Calculated results with some random noise added

{"formula": "monoclinic HfO2", "case": "La dopant on a Hf site next to a La dopant on a Hf site", "xc": "approximate HSE", "remark": "the host may rearrange around La_Hf–La_Hf(+1); a lower state of La_Hf–La_Hf(+1) may be missing; the host may rearrange around La_Hf–La_Hf(0)", "trap level E_t − E_v (+/0) [eV]": 0.66}
{"formula": "beta-Ga2O3", "case": "Mg dopant on a Ga site next to a Ga-site vacancy", "xc": "approximate HSE", "remark": "Mg_Ga–v_Ga(-3) may not be converged; Mg_Ga–v_Ga can rearrange into a lower defect", "trap level E_t − E_v (2−/3−) [eV]": 1.94}
{"formula": "zinc-blende GaAs", "case": "Ga-on-As antisite next to an As-site vacancy", "xc": "approximate HSE", "remark": "Ga_As–v_As can rearrange into a lower defect", "trap level E_t − E_v (0/−) [eV]": 0.83}
{"formula": "alpha-GaN", "case": "Cd dopant on a Ga site next to a Ga-site vacancy", "xc": "approximate HSE", "remark": "Cd_Ga–v_Ga(+2) can rearrange into a lower defect; the host may rearrange around Cd_Ga–v_Ga(+2); Cd_Ga–v_Ga(+1) can rearrange into a lower defect; the host may rearrange around Cd_Ga–v_Ga(+1); Cd_Ga–v_Ga can rearrange into a lower defect", "trap level E_t − E_v (2+/+) [eV]": 0.49}
{"formula": "β-Si3N4", "sg": "P63/m", "case": "C dopant on a N site next to O at an interstitial site", "xc": "approximate HSE", "trap level E_t − E_v (2+/+) [eV]": 0.78}
{"formula": "low quartz (SiO2)", "case": "N dopant on an O site next to an O-site vacancy", "xc": "approximate HSE", "remark": "N_O–v_O(+2) has rearranged away from the named sites; N_O–v_O(+1) has rearranged away from the named sites", "trap level E_t − E_v (2+/+) [eV]": 0.55}
{"formula": "cubic BAs", "sg": "F-43m", "case": "C on As's site next to a vacancy of B", "xc": "approximate HSE", "trap level E_t − E_v (0/−) [eV]": 0.49}
{"formula": "2H-MoS2", "case": "Ta dopant on a Mo site next to a Mo-site vacancy", "xc": "approximate HSE", "trap level E_t − E_v (−/2−) [eV]": 0.17}
{"formula": "wurtzite ZnO", "sg": "P63mc", "case": "vacancy of O next to a vacancy of O", "xc": "approximate HSE", "remark": "v_O–v_O(+4) may not be converged", "trap level E_t − E_v (4+/2+) [eV]": 0.62}
{"formula": "ordered Hf0.5Zr0.5O2", "sg": "Pc", "case": "N dopant on an O site next to an Y dopant on a Zr site, modeled as an ordered alloy", "xc": "approximate HSE", "remark": "the host may rearrange around N_O–Y_Zr(+6); N_O–Y_Zr(+6) may not be converged; the host may rearrange around N_O–Y_Zr(+4); N_O–Y_Zr(+4) may not be converged", "trap level E_t − E_v (6+/4+) [eV]": 0.37}
{"formula": "wurtzite AlN", "case": "Si dopant on an Al site next to a N-site vacancy", "xc": "approximate HSE", "remark": "Si_Al–v_N(+4) may not be converged", "trap level E_t − E_v (4+/2+) [eV]": 0.06}
{"formula": "CuAu-I ordered InGaAs2", "sg": "P-4m2", "case": "Sn on In's site next to interstitial H, an ordered alloy", "xc": "approximate HSE", "trap level E_t − E_v (2+/0) [eV]": 0.51}
{"formula": "4H-SiC", "case": "F dopant on a C site", "xc": "approximate HSE", "trap level E_t − E_v (0/−) [eV]": 2.61}
{"formula": "InGaZnO4", "sg": "P2/m", "case": "Si on Ga's site next to interstitial O, an ordered alloy", "xc": "approximate HSE", "trap level E_t − E_v (+/−) [eV]": 2.31}
{"formula": "baddeleyite (ZrO2)", "case": "Al dopant on a Zr site next to a N dopant on an O site", "xc": "approximate HSE", "trap level E_t − E_v (3+/2+) [eV]": 2.03}
{"formula": "rhombohedral LaAlO3", "sg": "R-3c", "case": "vacancy of La next to interstitial H", "xc": "approximate HSE", "remark": "the host may rearrange around v_La–H_i(+2); a lower state of v_La–H_i(+2) may be missing; the host may rearrange around v_La–H_i(+1)", "trap level E_t − E_v (2+/+) [eV]": 0.29}
{"formula": "CaF2", "sg": "Fm-3m", "case": "F-site vacancy", "xc": "approximate HSE", "trap level E_t − E_v (+/0) [eV]": 7.47}
{"formula": "sapphire (Al2O3)", "case": "Zn dopant on an Al site next to Cu at an interstitial site", "xc": "approximate HSE", "remark": "the host may rearrange around Zn_Al–Cu_i(-2); Zn_Al–Cu_i can rearrange into a lower defect", "trap level E_t − E_v (0/2−) [eV]": 7.18}
{"formula": "bixbyite In2O3", "sg": "Ia-3", "case": "Ga dopant on an In site next to an O self-interstitial", "xc": "approximate HSE", "trap level E_t − E_v (+/0) [eV]": 1.43}
{"formula": "HfSiO4", "sg": "I41/amd", "case": "Al dopant on a Si site next to a Si-on-Hf antisite", "xc": "approximate HSE", "remark": "Al_Si–Si_Hf can rearrange into a lower defect", "trap level E_t − E_v (−/2−) [eV]": 6.31}
{"formula": "diamond cubic Si", "sg": "Fd-3m", "case": "Bi on Si's site", "xc": "approximate HSE", "trap level E_t − E_v (+/0) [eV]": 0.8}
{"formula": "cubic Y2O3", "case": "Zr dopant on an Y site next to an O self-interstitial", "xc": "approximate HSE", "trap level E_t − E_v (+/−) [eV]": 1.76}
{"formula": "zircon (ZrSiO4)", "case": "F dopant on an O site next to a N dopant on an O site", "xc": "approximate HSE", "trap level E_t − E_v (+/0) [eV]": 2.38}
{"formula": "cubic ZnS", "case": "Na dopant on a Zn site next to H at an interstitial site", "xc": "approximate HSE", "trap level E_t − E_v (0/2−) [eV]": 2.89}
{"formula": "cubic Sc2O3", "sg": "Ia-3", "case": "H at an interstitial site next to H at an interstitial site", "xc": "approximate HSE", "trap level E_t − E_v (0/2−) [eV]": 4.5}
{"formula": "2H-WS2", "sg": "P63/mmc", "case": "Re dopant on a W site next to a S-site vacancy", "xc": "approximate HSE", "trap level E_t − E_v (0/−) [eV]": 1.14}
{"formula": "hexagonal La2O3", "sg": "P-3m1", "case": "Si on La's site next to interstitial O", "xc": "approximate HSE", "trap level E_t − E_v (+/−) [eV]": 1.08}
{"formula": "h-BN", "sg": "P63/mmc", "case": "Si on B's site next to a vacancy of B", "xc": "approximate HSE", "remark": "Si_B–v_B(-3) may not be converged; Si_B–v_B(-4) may not be converged; at or just beyond a band edge in HSE06", "trap level E_t − E_v (3−/4−) [eV]": 6}
{"formula": "2H-WSe2", "case": "Re dopant on a W site next to a Se-site vacancy", "xc": "approximate HSE", "trap level E_t − E_v (+/0) [eV]": 0.76}
{"formula": "Si2N2O", "sg": "Cmc21", "case": "C dopant on a N site next to an O-site vacancy", "xc": "approximate HSE", "trap level E_t − E_v (−/2−) [eV]": 6.57}
{"formula": "zinc-blende CdTe", "sg": "F-43m", "case": "Ag dopant on a Cd site", "xc": "approximate HSE", "trap level E_t − E_v (0/−) [eV]": 0.63}
{"formula": "zinc-blende InP", "sg": "F-43m", "case": "O on P's site next to Sn on In's site", "xc": "approximate HSE", "trap level E_t − E_v (2+/0) [eV]": 0.68}